ML-r2SCAN gives Co5NiS8 [F-43m, cubic] a bulk modulus K of 114 GPa.

ML-r²SCAN+rVV10 gives Lu4S15Sb4Sr8Te5 [Cmc21, orthorhombic] a CBM effective mass of 0.32 m_e.

ML-r2SCAN gives Na4Si18W11 [I4/mmm, tetragonal] a modulus of rigidity of 74 GPa.

ML-r²SCAN with HSE06 band edges predicts that Ir on H-terminated diamond(111) (remark: this method failed a lab check) has an electron injection barrier of 4.77 eV.

ML-r²SCAN+U predicts that Cs4F12Ni3Sr [P-3, trigonal] has a bulk modulus K of 45.0 GPa.

ML-r2SCAN predicts that Ag3Ti7 [P63mc, hexagonal] has a heat of formation of 0.06 eV per atom.

ML-r2SCAN gives Al in Au at 900 K a Gibbs energy of GB segregation of -0.28 eV.

ML-r²SCAN+rVV10 gives F2Ga2PoTe [Pnma, orthorhombic] an estimated bandgap energy of 1.39 eV.

ML-r²SCAN with HSE06 band edges predicts that the MgRh/BeTe (110) metal-semiconductor junction (remark: this method failed a lab check) has an electron injection barrier of 1.74 eV.

ML-r²SCAN+rVV10 gives Ag5S9Te4 [I4/mmm, tetragonal] a modulus of rigidity of 16.2 GPa.

ML-r²SCAN with HSE06's shift predicts that a-In27Sb18Te55 (remark: a learned potential made the glass; this method failed a lab check) has an estimated Tauc gap energy ET of 0.81 eV.

ML-r2SCAN predicts that the point defect V_O (q = 0) in Cu14Ge7O30Ta [C2/m, monoclinic] (O-rich conditions) has a defect formation energy of 2.77 eV.

an ML model of a dielectric-dependent hybrid + SOC predicts that the β-Al1.25In0.25Ga0.5O3/β-Al0.75In0.25GaO3 heterojunction, strained to β-AlIn0.25Ga0.75O3 (010) (remark: this method failed a lab check) has a valence-band offset (β-Al1.25In0.25Ga0.5O3 minus β-Al0.75In0.25GaO3) of -0.17 eV.

ML-r²SCAN with HSE06 band edges gives the point defect Pr_Ba in Al2Ba3Cu2F16 [P21, monoclinic] (remark: further charges may be stable; 4f levels left out) a trap level Et − Ev (0/+) of 4.05 eV.

ML-r2SCAN gives Ba4FeO12Sb2Sr [Fmm2, orthorhombic] a clamped-ion dielectric permittivity ε(∞) of 4.79.

ML-r2SCAN gives Pt2Si on AlP(001) an interfacial energy of 0.71 J/m2.

ML-r²SCAN, quasi-harmonic to first order gives Pmnb lithium manganese silicate a mean linear thermal expansion coefficient at room temperature from r2SCAN of 11.4 10⁻⁶/K.

ML-r2SCAN predicts that CsF12KLi2Na2Tl2 [R3, rhombohedral] has a CBM effective mass of 0.93 m_e.

ML-r²SCAN+U predicts that MnO6SrW [R-3m, rhombohedral] has a heat of formation of -2.42 eV per atom.

ML-r2SCAN gives MoPt6Rh2 [P42/mnm, tetragonal] an electrical resistivity at 300 K of 22.0 μΩ cm.

ML-PBEsol+U, on the structure from r²SCAN+U predicts that Cs23O37Ti12W [P312, trigonal] has a clamped-ion dielectric permittivity ε(∞) of 3.48.

ML-r2SCAN predicts that crystalline Nb3W on a-SiO2 (remark: a learned potential made the glass; this method failed a lab check) has an effective work function of 4.01 eV.

ML-r²SCAN+U+rVV10 gives BrClCo [I212121, orthorhombic] (remark: without LO-TO splitting) a highest optical phonon frequency at Γ of 290 cm⁻¹.

an ML model of a dielectric-dependent hybrid + SOC predicts that the Sr0.5Pb0.5Zr0.25Ti0.75O3/PbTiO3 heterojunction, strained to Ba0.5Ca0.5TiO3 (001) (remark: this method failed a lab check) has a valence-band offset (Sr0.5Pb0.5Zr0.25Ti0.75O3 minus PbTiO3) of -0.17 eV.